These calculated values have been blurred a little, so none is exact

We ran approximate HSE06 on nitrogen hopping between interstitial positions in CdTe (q = 0, unpaired electrons: 1) (remark: The search reached its limit of time before it had tried every likely hop, so a lower path is likelier than usual) and found that its 3D migration barrier is 1.59 eV.